Machine-learning estimates, not calculations

## monoclinic ZrO2, W-on-Zr substitution adjacent to one Li atom in an interstitial position
estimated HSE06 results
stabilization energy of the pair in W_Zr(0) + Li_i(+1) → W_Zr–Li_i(+1): 0.18 eV

## wurtzite GaN, interstitial Li atom in the first coordination shell of the Cl-on-N substitution
estimated HSE06 results
charge-conserving binding energy for Cl_N(0) + Li_i(+1) → Cl_N–Li_i(+1): 0.22 eV

## diamond cubic Si (Fd-3m), P occupying one Si site adjacent to the Na interstitial
estimated HSE06 results
complex binding energy, P_Si(+1) + Na_i(+1) → P_Si–Na_i(+2): -0.54 eV

## rock-salt MgO, nearest-neighbour pair of Mn at an interstitial site and the Ag_Mg substitutional defect
surrogate HSE06 results
binding energy (positive if they attract) (Ag_Mg(-1) + Mn_i(+1) → Ag_Mg–Mn_i(0)): 0.95 eV

## 2H-WSe2 (P63/mmc), Ba occupying one W site adjacent to the H interstitial
ML-HSE06 results
energy gain upon Ba_W(0) + H_i(+1) → Ba_W–H_i(+1): 0.71 eV

## bixbyite In2O3, La on In's site next to P on In's site
ML-predicted HSE06 results
fixed-charge binding energy (q = 0): 0.53 eV

## 4H-SiC, F occupying one C site immediately neighbouring the F-on-C substitution
estimated HSE06 results
complex binding energy with E_F at the conduction band's bottom: 2.15 eV

## HfZrO4 (Pc), C on Zr's site next to Si on Zr's site, an ordered alloy
ML-HSE06 results
binding energy in the neutral charge state: 1.11 eV

## wurtzite ZnO (P63mc), single Cu atom replacing Zn as a nearest neighbour of the B_Zn substitutional defect
estimated HSE06 results
pair binding energy (B_Zn(+1) + Cu_Zn(0) + e⁻ → B_Zn–Cu_Zn(0)): 0.51 eV

## fluorite CaF2, complex of the Sr_Ca substitutional defect and Ag occupying one Ca site at nearest-neighbour separation
ML-HSE06 results
binding energy (positive if they attract) (Ag_Ca(-1) + Sr_Ca(0) → Ag_Ca–Sr_Ca(-1)): 0.21 eV

## bulk 2H-WS2, Cl on the S site next to In on the W site
estimated HSE06 results
binding energy of the neutral pair: 2.09 eV

## m-HfO2, nearest-neighbour pair of La occupying one Hf site and a single O atom replacing Hf
ML-predicted HSE06 results
energy gain upon La_Hf(-1) + O_Hf(-4) → La_Hf–O_Hf(-5): 0.14 eV

## germanium, Sb-on-Ge substitution with an interstitial C atom as its nearest neighbour
ML-HSE06 results
binding energy (positive if they attract) (Sb_Ge(+1) + C_i(-1) → Sb_Ge–C_i(0)): 0.48 eV

## θ-Al2O3, first-neighbour pair formed by Fe at a site normally held by Al and one Si atom in place of a host Al atom
ML-estimated HSE06 results
binding energy (positive if they attract) (between neutral defects): 2.95 eV

## α-quartz SiO2, carbon atom occupying an oxygen site paired with rhenium substituting for silicon
ML-estimated HSE06 results
binding energy (positive if they attract) (between neutral defects): 3.24 eV

## β-Ga2O3, extra K atom between lattice sites and a vacant Ga site on neighbouring sites
ML-HSE06 results
binding energy of the +1 complex: 1.66 eV